Estimated by a model fitted to DFT

Task: estimate the ML-estimated HSE06 result for P on La's site next to Si on La's site in hexagonal La2O3 (remark: shallow levels aren't counted).
Answer: energy of the -3/-4 transition above the valence band top 5.04 eV

Task: estimate the surrogate HSE06 result for a complex of interstitial Mn and P at a site normally held by Si at nearest-neighbour separation in 4H-SiC (remark: shallow levels aren't counted).
Answer: location of ε(+1/0) above the valence band edge 2.69 eV